Estimates for ideal, clean interfaces

Within ML-estimated r²SCAN+rVV10, Fm-3m Al(111) on I-42d CuAlS2(103) (remark: this method failed a lab check: work of separation) is found to have a work of separation of 1.11 J m-2.
Within ML-estimated r²SCAN+rVV10, P63/mmc C(0001) on Fm-3m Cu(100) is found to have a work of separation of 0.49 J m-2.
Within ML-estimated r²SCAN+rVV10, the ZrO2 (210) (polar orthorhombic hafnia type)–Au (111) interface (remark: this method failed a lab check: a work of adhesion's change between two substrates) is found to have a work of separation of 0.87 J m-2.
Within ML-estimated r²SCAN+rVV10, the Cu3VSe4 (100)/NdN (100) interface is found to have a work of separation of 1.23 J m-2.
the HoTl (110)/In2O3 (110) interface was studied in ML-estimated r²SCAN+rVV10 (remark: this method failed a lab check: work of separation), where its work of separation equals 3.25 J m-2.
Within ML-estimated r²SCAN+rVV10, the KSmS2 (0001)/ZnV2O6 (201) interface is found to have a work of separation of 0.4 J m-2.
Within ML-estimated r²SCAN+rVV10, the CrB-structured VB (101)–Ce (001) interface (remark: this method has passed no lab check, and failed one on pairs that react) is found to have a work of separation of 3.46 J m-2.
Within ML-estimated r²SCAN+rVV10, the PtTe2 (0001)/CaMg2Bi2 (0001) interface (remark: this method failed a lab check: work of separation) is found to have a work of separation of 0.53 J m-2.
Within ML-estimated r²SCAN+rVV10, the NbIr3 (110)/NbRu (101) interface is found to have a work of separation of 5.63 J m-2.
Fe(110) on LiTaO3(10−10) (lithium niobate structure) was studied in ML-estimated r²SCAN+rVV10 (remark: this method failed a lab check: a work of adhesion's change between two substrates), where its work of separation equals 1.51 J m-2.
Within ML-estimated r²SCAN+rVV10, the VTc (100)/RbSmO2 (10-14) interface (remark: this method failed a lab check: work of separation) is found to have a work of separation of 1.48 J m-2.
Within ML-estimated r²SCAN+rVV10, the CuAl2-structured Ta2Si (101)–La (001) interface (remark: this method has passed no lab check, and failed one on pairs that react) is found to have a work of separation of 2.61 J m-2.
Within ML-estimated r²SCAN+rVV10, the TmIn3 (100)/hexagonal NbN (10-12) interface is found to have a work of separation of 3.05 J m-2.
Within ML-estimated r²SCAN+rVV10, the TaSi2 (0001)/YCu5 (0001) interface is found to have a work of separation of 4.29 J m-2.
the rock salt-structured SrO (001)–Al (001) interface was studied in ML-estimated r²SCAN+rVV10 (remark: this method failed a lab check: a work of adhesion's change between two substrates), where its work of separation equals 0.98 J m-2.
Within ML-estimated r²SCAN+rVV10, the TiSi2 (001) (Fddd)/SrMg (110) interface is found to have a work of separation of 1.75 J m-2.
the CaZn2As2 (0001)/Tm2O2S (0001) interface was studied in ML-estimated r²SCAN+rVV10, where its work of separation equals 0.9 J m-2.
Within ML-estimated r²SCAN+rVV10, the PdCoO2 (0001)/Zr (0001) interface is found to have a work of separation of 6.17 J m-2.
the CaAg (111)/AgAlTe2 (110) interface was studied in ML-estimated r²SCAN+rVV10 (remark: this method failed a lab check: work of separation), where its work of separation equals 1.13 J m-2.
Within ML-estimated r²SCAN+rVV10, P-3m1 AgScSe2(0001) on P21/c Ag2SiS3(10-1) is found to have a work of separation of 0.71 J m-2.
Within ML-estimated r²SCAN+rVV10, the NbAu2 (11-20)/PtSn (10-10) interface is found to have a work of separation of 2.39 J m-2.
the Fe2P-structured Pd2Si (0001)–TiAl (101) interface was studied in ML-estimated r²SCAN+rVV10 (remark: this method has passed no lab check, and failed one on pairs that react), where its work of separation equals 3.32 J m-2.
the Ba3As2O8 (01-12)/Sr3V2O8 (01-12) interface was studied in ML-estimated r²SCAN+rVV10, where its work of separation equals 1.75 J m-2.
the Ti8Se3 (20-1)/Mo2C (010) interface was studied in ML-estimated r²SCAN+rVV10, where its work of separation equals 5.18 J m-2.